A fitted model's guesses for possibly hypothetical materials (not calculations).

compound  symmetry  system  theory  remark  result
Y4Hf2Ti3Co9  R-3  -  ML-revTPSS  -  states at Fermi level 0.52 per eV per atom
Ta2Mg3Te8  Pbam  Mg on Ta's site  ML-r2SCAN with HSE06 band edges  further charges may be stable  transition level below conduction band (+1/0) 0.7 eV
NaSr2NS  P4/mmm  -  ML-r2SCAN shifted to the HSE06 gap  -  predicted onset above band gap 0.12 eV
Na2PuF6  Immm  -  ML-r2SCAN meta-GGA  -  distance to the next valence band of its spin 0.10 eV
LaYGe3SbPd4  Immm  -  ML-r2SCAN meta-GGA  -  reflectance (550 nm) 46 %
TlMg2Rb2Cl7  C2/m  -  ML-r2SCAN + SOC  -  valence spin splitting coefficient α 0.000 eV Å
Fe2AlSi  I4/mmm  neutral Al vacancy, Al-rich  ML-r2SCAN meta-GGA  -  unrelaxed formation energy 2.9 eV
Ca2Co3Ga5  Ibam  -  ML-r2SCAN meta-GGA  -  sunlight absorbed by an opaque piece 43 %
Ba2MgZn2  C2/m  -  ML-r2SCAN meta-GGA  -  plasmonic quality −ε1/ε2 at 633 nm 0.8
Ba3LaO4  Cmmm  -  ML-r2SCAN+rVV10  -  reflectance (650 nm) 8 %
RuNi2Al3  P4/mmm  -  ML-r2SCAN meta-GGA  -  reflectance (550 nm) 48 %
BeCuSi6SnS11  Cm  -  ML-r2SCAN shifted to the HSE06 gap  -  refractive index at 589 nm (along c) 2.7